Surrogate-model predictions

ML-predicted r²SCAN+rVV10 run on Pd7Se2(001)/SiO2(001) [P43212] stack (remark: this method failed a lab check: work of separation) finished: work of separation = 1.8 J/m²
ML-predicted r²SCAN+rVV10 run on hexagonal YSi2(10-11)/Cr3C(011) stack finished: work of separation = 3.5 J/m²
ML-predicted r²SCAN+rVV10 run on NiAs(10-10)/TmAu(110) stack finished: work of separation = 2.6 J/m²
ML-predicted r²SCAN+rVV10 run on cubic SrZrO3(100)/LaP(100) stack finished: work of separation = 1.7 J/m²
ML-predicted r²SCAN+rVV10 run on β-Co(111)/Zr3AlN(010) stack finished: work of separation = 4.2 J/m²
ML-predicted r²SCAN+rVV10 run on Ce(111)/RhSi(110) (FeSi type) (remark: this method has passed no lab check, and failed one on pairs that react) finished: work of separation = 3.1 J/m²
ML-predicted r²SCAN+rVV10 run on Hf5Si3(10-11)/InGaP2(112) [zincblende (110)] stack (remark: this method failed a lab check: work of separation) finished: work of separation = 2.4 J/m²
ML-predicted r²SCAN+rVV10 run on NbC(100)/NbRu(101) stack finished: work of separation = 3.7 J/m²
ML-predicted r²SCAN+rVV10 run on RhSi(100)/PdHg(101) stack finished: work of separation = 2.5 J/m²
ML-predicted r²SCAN+rVV10 run on BeTe(110)/Ta2O5(110) stack finished: work of separation = 0.5 J/m²
ML-predicted r²SCAN+rVV10 run on ThRh3(110)/NaCl(100) stack (remark: this method failed a lab check: work of separation) finished: work of separation = 0.8 J/m²
ML-predicted r²SCAN+rVV10 run on Pnma GdScO3(001) on Fm-3m Li2S(110) finished: work of separation = 1.3 J/m²
ML-predicted r²SCAN+rVV10 run on Sn(100)/V3Si(100) stack finished: work of separation = 2.6 J/m²
ML-predicted r²SCAN+rVV10 run on HfSe2(0001)/MgAl2Se4(0001) stack finished: work of separation = 0.3 J/m²
ML-predicted r²SCAN+rVV10 run on Na3AgO2(110)/AgGaS2(101) stack finished: work of separation = 2 J/m²
ML-predicted r²SCAN+rVV10 run on K2PdCl4(001)/BaS(100) stack finished: work of separation = 0.3 J/m²
ML-predicted r²SCAN+rVV10 run on IrO2(110)/Mg2PN3(100) stack (remark: this method failed a lab check: work of separation) finished: work of separation = 1.5 J/m²
ML-predicted r²SCAN+rVV10 run on Pnma MoGe2(001) on P63mc CdSe(10-10) (remark: this method failed a lab check: work of separation) finished: work of separation = 1.1 J/m²
ML-predicted r²SCAN+rVV10 run on Sr2NI(10-14)/RuAl2(001) stack finished: work of separation = 1 J/m²
ML-predicted r²SCAN+rVV10 run on CoGa3(100)/cubic TaN(100) stack finished: work of separation = 2.2 J/m²
ML-predicted r²SCAN+rVV10 run on LuPd(110)/Si2CN4(100) stack (remark: this method failed a lab check: work of separation) finished: work of separation = 2.1 J/m²
ML-predicted r²SCAN+rVV10 run on TiRe(100)/SrMg(100) stack finished: work of separation = 3.2 J/m²
ML-predicted r²SCAN+rVV10 run on CoAl(110) on ZrO2(111) (baddeleyite structure) (remark: this method failed a lab check: a work of adhesion's change between two substrates) finished: work of separation = 1.3 J/m²
ML-predicted r²SCAN+rVV10 run on Sr2Nb5O9(001)/Zr2Si(001) stack finished: work of separation = 2.8 J/m²